Please note that all values here are machine-learned estimates of the indicated method's results, not actual calculations or measurements. Some random noise has been added.

We report the ML-estimated r2SCAN+rVV10 relaxed interfacial work of separation for the Bi(0001)/ZrO2(001) (baddeleyite structure) boundary decorated with B impurities at 1.9e14 cm⁻² (remark: this method failed a lab check: a work of adhesion's change between two substrates) as 0.31 J/m².
For Pt(001) deposited over 1.4e15 atoms/cm² of H on SiO2(101) (α-cristobalite structure) (remark: not checked against measurements), ML-estimated DFT (r2SCAN) gives the relaxed adhesion energy (work per area to split the interface, minimized over which surface keeps the impurity) as 0.14 J/m².
The short answer is that the ML-estimated DFT (r2SCAN) relaxed interfacial work of separation for Fe(110) on ZnF2(110) (rutile type) with H impurities at 1.2e15 cm⁻² where the two meet (remark: not checked against measurements) is about 0.2 J/m².
Here the relaxed separation energy per unit area for Ni(111) on NiGe(210) (MnP type) with Mg impurities at 6.0e14 cm⁻² where the two meet (remark: this method has passed no lab check, and failed one on pairs that react) is given by ML-estimated r2SCAN+rVV10 as 2.6 J/m².
Evaluating the impurity-modified work of separation for a layer of Cr(110) on a substrate of GeO2(110) (rutile structure) with Si at an areal density of 2.8 nm^-2 sandwiched between them (remark: this method failed a lab check: a work of adhesion's change between two substrates) with ML-estimated r2SCAN+rVV10 gives 1.2 J/m².
When RuAl(110) on SrHfO3(001) (orthorhombic perovskite type) with 0.38 ML of Zr between them (remark: not checked against measurements) is treated with ML-estimated DFT (r2SCAN), the relaxed work of separation (cost per unit area of detaching the film, with the impurity on the more favourable face) is about 1.63 J/m².
The entry for W(110) in contact with WSi2(101) (molybdenum disilicide type) across an interface containing 4.9e14 Cl atoms per square centimetre (remark: this method has passed no lab check, and failed one on pairs that react) records the ML-estimated r2SCAN+rVV10 interfacial work of separation as about 1.21 J/m².
According to ML-estimated DFT (r2SCAN), the work of separation (relaxed, with the impurity staying on whichever surface gives the lower energy) for the Ru(0001)/BaO-terminated BaZrO3(001) (cubic perovskite type) stack with O at 5.7 atoms per nm² between the layers (remark: not checked against measurements) equals 0.4 J/m².
